Values estimated by a neural network for possibly hypothetical materials:

Calculations on amorphous Si₀.₈Be₀.₂O₁.₈ deposited on Si₃Ge with ML-r2SCAN with hybrid band edges (remark: a learned potential made the glass; this method failed a lab check) yield an electron barrier of 3.4 eV.

Calculations on 1L bismuth oxyiodide in contact with purple plague (111) with ML-r2SCAN+rVV10 with HSE06 band edges (remark: this method failed a lab check) yield an electron barrier of -0.6 eV.